OsO2 on Si(001), with segregated Sb
functional: ML-r²SCAN with HSE06 band edges
remark: this method failed a lab check
n-type SBH: 0.41 eV

LiInNb3O9 [P1]
functional: ML-r²SCAN
hole effective mass m_p*: 6.5 m_0

C16H32In2N4 [P-1]
functional: ML-r²SCAN+rVV10
shear modulus μ: 5.1 GPa

Ti6AlSn [P21/m]
functional: ML-LDA
shear modulus μ: 51 GPa

MgSe(11-20) surface [P63mc]
functional: ML-r²SCAN
VBM depth below vacuum: 6.54 eV

crystalline Ba3Pt/a-ZrO2
functional: ML-r²SCAN
remark: a learned potential made the glass; this method failed a lab check
effective work function (EWF): 3.49 eV

SrCd2Sb2 [P-3m1], (0001) surface, from the bulk band edges
functional: ML-HSE06
VBM depth below vacuum: 4.38 eV

NdHo3S6 [Imm2], neutral missing neodymium atom, neodymium chemical potential at its upper limit
functional: ML-r²SCAN+rVV10
defect formation energy: 9.01 eV

KZnScS3 [Cmcm]
functional: ML-HSE06
ε_∞: 4.74

amorphous TiZrNbLaOx (Ti:Zr:Nb:La = 46:21:17:16)
functional: ML-r²SCAN with HSE06's shift
remark: a learned potential made the glass; this method failed a lab check
estimated Tauc gap: 4.26 eV

amorphous HfAlZrOx (Hf:Al:Zr = 66:18:16)
functional: ML-r²SCAN+rVV10
remark: a learned potential made the glass
E_form: -3.64 eV/atom

amorphous P14Ge6Se69Te11
functional: ML-r²SCAN+rVV10
remark: a learned potential made the glass
Young modulus: 14.5 GPa

TiTaC2(20-21) surface [P63/mmc]
functional: ML-r²SCAN
surface energy γ: 2.69 J m⁻²

Cu2SiSe3 [Cmc21], missing selenium atom
functional: ML-r²SCAN with HSE06 band edges
remark: further charges may be stable
(-/0) acceptor level above the valence band: 0.93 eV

YTi7Zn8Rh [I41/a]
functional: ML-r²SCAN
plasma frequency ω_p: 1.63 eV

junction between Ga0.1875In0.8125As and Al0.625Ga0.375As0.4375Sb0.5625, pseudomorphic on AlP(001)
functional: ML-HSE06+SOC
remark: this method failed a lab check
band offset CBM(Al0.625Ga0.375As0.4375Sb0.5625) − CBM(In0.8125Ga0.1875As): 0.44 eV